Ba4Co3CuSn4S12O4 (space group P-1, no. 2) was studied in ML-HSE06, where its high-frequency polarizability α∞ equals 74 Å³ per formula unit. melt-quenched amorphous SiN0.389 (ρ = 2.402 g/cm³) was studied in ML-r2SCAN with HSE06's shift (remark: a learned potential made the glass; this method failed a lab check), where its refractive index at 633 nm equals 3.48.